Estimates, from a fitted model

Columns: ML-estimated thermal conductivity [W/(m K)]; ML-estimated melting temperature [kelvin]; ML-estimated shear modulus G [GPa]; ML-estimated elastic modulus [GPa]; ML-estimated formation enthalpy [eV/atom]
Li2GeTe3, 1.6 771 8 21.9 -0.60
Rb6Mo3As4S18, 0.9 819 10 24.1 -0.77
Mg0.99Hg0.01Se, 3.9 1840 41 100 -1.51
Zr0.9Hf0.1O2, 4.6 2640 90 244 -3.82
Gd3FeCl12, 1.2 792 13 34.7 -2.21
Cd0.9Be0.1SnAs2, 3.6 952 26 65 -0.15
La6Mn7O23, 2.9 1844 80 201 -2.82
GdSbRh, 6.1 1757 46 118 -1.03